Y10Sn3B4Te3S2 in P4_2/nnm | ML-r2SCAN | DOS at EF with SOC: 0.265 per eV per atom
ZnSi2 in Pnnm | ML-r2SCAN | DOS at EF with SOC: 0.121 per eV per atom